These calculated values have been blurred a little, so none is exact.

Result for an Y dopant on a Ge site paired with a Si dopant on a Ge site in hexagonal GeO₂ (remark: Si_Ge–Y_Ge can rearrange into a lower defect; the host may rearrange around Si_Ge–Y_Ge(+1); the host may rearrange around Si_Ge–Y_Ge(+2)), approximate HSE06 level, transition level ε(+2/+1) measured from the VBM: about 0.09 eV.
Here the transition level ε(+1/0) measured from the VBM for a W dopant on a Mo site paired with a Cl dopant on a S site in 2H-MoS₂ (P6₃/mmc, hexagonal) is given by approximate r²SCAN as 0.73 eV.
At the approximate r²SCAN level, the transition level ε(+2/+1) measured from the VBM for an O self-interstitial paired with a Hf dopant on an Y site in cubic Y₂O₃ (Ia-3, cubic) is about 0.14 eV.
Method: approximate HSE06; property: transition level ε(+1/0) measured from the VBM; structure: a N vacancy defect paired with a C dopant on a N site in sinoite (Si₂N₂O) (remark: C_N–v_N(+1) can rearrange into a lower defect; C_N–v_N(0) can rearrange into a lower defect; C_N–v_N can rearrange into a lower defect); value: about 1.4 eV.
Property: transition level ε(0/-1) measured from the VBM; system: a Zr dopant on an Al site paired with a Be dopant on an Al site in w-AlN; approximate r²SCAN value: about 3.89 eV.
We report the approximate HSE06 transition level ε(-1/-2) measured from the VBM for a vacancy of La next to a vacancy of O in hexagonal La2O3 (P-3m1) as 5.0 eV.
The approximate HSE06 prediction for the transition level ε(0/-1) measured from the VBM of B on Si's site next to interstitial Ni in diamond cubic Si (Fd-3m) is 0.48 eV.
With approximate HSE06, the transition level ε(+2/+1) measured from the VBM for a Zr dopant on a Si site paired with a N dopant on an O site in alpha-quartz SiO₂ is about 1.74 eV.
Here the transition level ε(+1/0) measured from the VBM for Si on Hf's site next to Si on Hf's site in HfO2 (Pca21) is given by approximate PBE0 as 1.9 eV.
